Estimates, from a fitted model

# ML-estimated dielectric constant
AgC2(PO4)3: 5.9
NaTaS3: 35.0
MnGa2NiO6: 16.3
Ba4Nb2O9: 15.6
Hf3Sc3V3B4O24: 12.4
Pb4GaSbO8: 45.5
NaErSnO4: 12.8
V4SiSe8: 13.4